Estimates for ideal, clean interfaces

1. Pd(111) on TiAl-ended Ti3AlC(111) (antiperovskite structure): ML-predicted r2SCAN+rVV10 (remark: this method has passed no lab check, and failed one on pairs that react) work of interfacial separation per unit area 5.27 J/m²
2. Os (0001) on TbHg (111): ML-predicted r2SCAN+rVV10 interface separation energy 3.37 J/m²
3. HfO₂ (010) [Pbca] on Ca₂ZnN₂ (001): ML-predicted r2SCAN+rVV10 interface separation energy 1.61 J/m²
4. Cu₂GeTe₃ (101) on PdCoO₂ (0001): ML-predicted r2SCAN+rVV10 interface separation energy 2.82 J/m²
5. ThRh₃ (100) on PtTe₂ (0001): ML-predicted r2SCAN+rVV10 interface separation energy 2.5 J/m²
6. Pnma TiSi(001) on Cmcm BaZnOS(110): ML-predicted r2SCAN+rVV10 (remark: this method failed a lab check: work of separation) interface separation energy 2.26 J/m²
7. Cd (101̄1) on Sn (110): ML-predicted r2SCAN+rVV10 interface separation energy 1.23 J/m²
8. YSe (100) on AlGaN₂ (010) [wurtzite (10-10)]: ML-predicted r2SCAN+rVV10 (remark: this method failed a lab check: work of separation) interface separation energy 1.47 J/m²
9. Ta₂B (101) on CuSbS₂ (001): ML-predicted r2SCAN+rVV10 (remark: this method failed a lab check: work of separation) interface separation energy 3.65 J/m²
10. Re-terminated ReB₂ (0001)/Pt₃Sn (111) interface: ML-predicted r2SCAN+rVV10 (remark: this method has passed no lab check, and failed one on pairs that react) work of interfacial separation per unit area 4.41 J/m²
11. Ta₄AlC₃ (0001) on Au (100): ML-predicted r2SCAN+rVV10 interface separation energy 4.05 J/m²
12. CoPt (100) on K₃As (101̄0): ML-predicted r2SCAN+rVV10 (remark: this method failed a lab check: work of separation) interface separation energy 1.48 J/m²
13. Hf₃AlN (001) on LiZn (111): ML-predicted r2SCAN+rVV10 interface separation energy 2.17 J/m²
14. Bi (0001) on Sb₂S₃ (100): ML-predicted r2SCAN+rVV10 (remark: this method failed a lab check: work of separation) interface separation energy 0.25 J/m²
15. β-W (100) on HfS₃ (001): ML-predicted r2SCAN+rVV10 (remark: this method failed a lab check: work of separation) interface separation energy 2.78 J/m²
16. P63/mmc NiAs(10-11) on Pmc21 AlInN2(100) [wurtzite (11-20)]: ML-predicted r2SCAN+rVV10 (remark: this method failed a lab check: work of separation) interface separation energy 2.05 J/m²
17. I41md TaAs(103) on Fm-3m Ir(110): ML-predicted r2SCAN+rVV10 interface separation energy 3.89 J/m²
18. Ag (100) on MgAu (100): ML-predicted r2SCAN+rVV10 interface separation energy 2.08 J/m²
19. Ag (100) on K₂Te (111): ML-predicted r2SCAN+rVV10 (remark: this method failed a lab check: work of separation) interface separation energy 0.38 J/m²
20. YPt₂ (110) on TmIn₃ (110): ML-predicted r2SCAN+rVV10 interface separation energy 2.97 J/m²
21. Ti₂AlC (0001) on Nb₂B₃ (010): ML-predicted r2SCAN+rVV10 interface separation energy 3.93 J/m²
22. Hf (101̄0) on Ga (001): ML-predicted r2SCAN+rVV10 interface separation energy 3.15 J/m²
23. Fm-3m Ag(110) on Fm-3m CaO(100): ML-predicted r2SCAN+rVV10 (remark: this method failed a lab check: work of separation) interface separation energy 0.72 J/m²
24. TbMg (100) on Pb₂ZrTiO₆ (110) [perovskite (100)]: ML-predicted r2SCAN+rVV10 (remark: this method failed a lab check: work of separation) interface separation energy 2.72 J/m²